BiClH2 (R-3m) was studied in ML-r²SCAN+rVV10 shifted to the HSE06 gap, where its refractive index at 589 nm (across c) equals 2.54.

Within ML-r²SCAN+rVV10 shifted to the HSE06 gap, Br2Cl2Cs2Sr (I4/mmm) is found to have a refractive index at 589 nm (across c) of 1.65.